Estimates, from a fitted model

# ML-estimated fundamental band gap [eV]; ML-estimated volume per atom [Å³]; ML-estimated thermal conductivity [W/(m K)]; ML-estimated enthalpy of formation [eV/atom]
NaInS₁.₃₉Se₀.₆₁, 2.74 22.1 1.48 -1.04
Ca₃GaP₀.₅₅N₂.₄₅ (P4/mmm, tetragonal), 1.53 17.32 3.43 -1.00
HgSCl, 2.64 25.1 0.69 -0.49
Gd5Fe2S12, 1.28 20.9 1.79 -1.75
Ge₀.₈₃Sn₀.₁₇O₂, 4.31 10.03 21.7 -1.95
RbCu₂O₂, 1.90 16.38 1.71 -1.05
AsO, 3.34 17.43 3.71 -1.04
ordered Cu₃Ta₀.₅Nb₀.₅S₄, 2.54 20.1 2.93 -0.71
Dy₀.₃S₀.₇, 1.98 19.92 2.05 -1.85
Ca₀.₅₅Zn₀.₄₅S, 3.52 21.2 2.38 -1.73
SrCl1.7F0.3, 7.57 25.0 1.46 -3.09
EuBi₄S₇, 0.85 25.5 0.78 -0.70
Li₂NiSn₃Se₈, 0.90 23.8 0.92 -0.62
Sm₂Mn₀.₄Ti₀.₆NiO₆, 1.88 11.54 1.90 -3.02
BiI0.6Br0.4O, 1.83 22.9 0.89 -1.08
KGdZnTe₃, 1.98 33.2 0.94 -1.22
P₁₆Se₂₁O₃, 2.31 25.3 1.51 -0.23
Sr2Pr0.94Cu0.06SbO6, 2.96 14.54 2.03 -2.88
KGd0.3W1.7O6 (Fd-3m), 3.59 14.57 1.81 -2.44
Al₆Te₁₀Pb, 1.69 32.2 0.94 -0.61
Li₁₀Si₄O₁₃, 7.88 9.73 6.6 -2.82
Sr₂HgSe₃, 1.99 28.6 0.72 -1.57
Sr₇(SnO₃)₅, 3.61 14.65 2.55 -2.60
Sc₂BaS₄, 2.37 22.8 2.03 -2.31